Estimates for ideal, clean interfaces

formula & method & remark & W_sep [J m-2] \\
\hline
film of F-43m LiZnP(110) on Fd-3m Lu2Ti2O7(110) & ML-r2SCAN+rVV10 & - & 0.7 \\
Rh(001) on LiGaO2(010) (β-NaFeO2 structure) & ML-r2SCAN+rVV10 & this method failed a lab check: a work of adhesion's change between two substrates & 1.8 \\
film of P6/mmm HfB2(11-20) on Cmc2_1 Bi2GeO5(100) & ML-r2SCAN+rVV10 & this method failed a lab check: work of separation & 3.2 \\
Mo-ended cubic perovskite-type SrMoO3(001) covered by Sr(111) & ML-r2SCAN+rVV10 & this method has passed no lab check, and failed one on pairs that react & 1.8 \\
film of Im-3m V(110) on Fd-3m LaMg2(110) & ML-r2SCAN+rVV10 & - & 2.6 \\
film of P4_12_12 Ti5Si4(001) on I-43d Cu15Si4(100) & ML-r2SCAN+rVV10 & - & 3.7 \\
Au(111) on Ti-ended Ti3SiC2(0001) (312 MAX structure) & ML-r2SCAN+rVV10 & this method has passed no lab check, and failed one on pairs that react & 4.6 \\
film of Fm-3m LiI(100) on I4/mmm Ba2HfS4(001) & ML-r2SCAN+rVV10 & - & 0.4 \\
film of Fm-3m Pt(111) on Im-3m Nb(111) & ML-r2SCAN+rVV10 & - & 5.4 \\
film of P3_121 BaZnO2(10-10) on P-3m1 La2O3(01-11) & ML-r2SCAN+rVV10 & - & 1.2 \\
film of Pm-3m LaSn3(111) on Fm-3m Co2MnSi(111) & ML-r2SCAN+rVV10 & - & 3 \\
film of Pnma Li3PO4(100) on R-3m NaRhO2(10-14) & ML-r2SCAN+rVV10 & - & 0.9 \\
Pm-3m SrHg(100) on I4/mcm Ta2Si(211) & ML-r2SCAN+rVV10 & - & 2.2 \\
I4/mcm Ta2Si(101) on R-3m SrCN2(11-20) & ML-r2SCAN+rVV10 & this method failed a lab check: work of separation & 1.2 \\
ilmenite-type MgTiO3(10−14) covered by Pb(111) & ML-r2SCAN+rVV10 & this method failed a lab check: a work of adhesion's change between two substrates & 0.5 \\
film of Pa-3 PdAs2(110) on P-6m2 NbN(10-12) & ML-r2SCAN+rVV10 & - & 3.3 \\
film of Pbca ZnSb(001) on Pnma CaH2(011) & ML-r2SCAN+rVV10 & - & 1.1 \\
film of P6_3/mmc NiAs(10-10) on Fm-3m BaSe(100) & ML-r2SCAN+rVV10 & this method failed a lab check: work of separation & 0.5 \\
P42/mnm MnO2(110) on Fm-3m PbS(100) & ML-r2SCAN+rVV10 & - & 0.9 \\
film of I4/mmm Rb2CaH4(001) on P-3m1 ZrSe2(0001) & ML-r2SCAN+rVV10 & - & 0.2 \\
film of I4/mcm Nb5Si3(110) on Pnma Co2Si(001) & ML-r2SCAN+rVV10 & - & 4.4 \\
film of Pnma LaRhO3(001) on R-3 CaSnO3(10-14) & ML-r2SCAN+rVV10 & - & 2.1 \\
film of Pm-3m SrTiO3(100) on Pnma CaTiO3(001) & ML-r2SCAN+rVV10 & - & 1.2 \\
film of Fm-3m LuS(100) on P6_3/mmc WS2(0001) & ML-r2SCAN+rVV10 & this method failed a lab check: work of separation & 0.9 \\